Si/In0.25Al0.75As0.75P0.25 on Al0.875Ga0.125As(110) was studied in ML-HSE06 + spin-orbit coupling (remark: this method failed a lab check), where its valence band offset ΔE_v (positive if lower in In0.25Al0.75As0.75P0.25) equals 0.35 eV.